A fitted model's guesses for known or invented materials (not calculations).

crystal & symmetry & system & method & remark & result \\
\hline
AlxGa1−xN (x = 0.1875)–In0.3125Al0.4375Ga0.25N heterointerface (substrate: Al0.0625Ga0.9375N(0001)) & - & - & ML-HSE06 + SOC & this method failed a lab check & band offset CBM(In0.3125Al0.4375Ga0.25N) − CBM(Al0.1875Ga0.8125N) -0.63 eV \\
a-Si80N11H9 (density 2.381 g/cm³) & - & - & ML-r²SCAN & a learned potential made the glass & static dielectric constant 16.0 \\
ScSb2 & C2/m & - & ML-GGA-PBEsol & - & bulk elastic modulus 65 GPa \\
Ca4Be61Si6 & P321 & - & ML-r²SCAN & - & modulus of rigidity (G) 109 GPa \\
Ge8O7Se & R3m & As on Ge's site, in the growth that favours it most & ML-r2SCAN+rVV10 with HSE06 band edges & further charges may be stable & defect formation energy at mid-gap 1.43 eV \\
Zn2SiAs2Se & I-4m2 & - & ML-DD-r2SCANH with spin-orbit coupling & - & estimated Eg 1.47 eV \\
Nb7Bi6IO26 & Pmm2 & - & ML-r²SCAN & - & high-frequency dielectric constant 5.93 \\
Li5PuV2O10 & P2_1/m & - & ML-HSE06 & - & estimated Eg 3.09 eV \\
a-HfO2 with a crystalline CaZn overlayer, with 2 interfacial O atoms per nm² & - & - & ML-r²SCAN & a learned potential made the glass; this method failed a lab check & effective work function 3.39 eV \\
Y2PdAl2 & C2/m & - & ML-r²SCAN & - & E_form -0.70 eV atom⁻¹ \\
CaNiGe2 & Cmcm & - & ML-r²SCAN & - & resistivity ρ at 300 K 22.0 μΩ cm \\
RbGaCr2O8 & C2/m & - & ML-r²SCAN & without LO-TO splitting & top zone-centre optical mode 1033 1/cm \\